Neural-network predictions.

When Sc3NbO6 in P21/c is calculated with ML-HSE, the predicted band gap E$_{g}$ is 1.58 eV.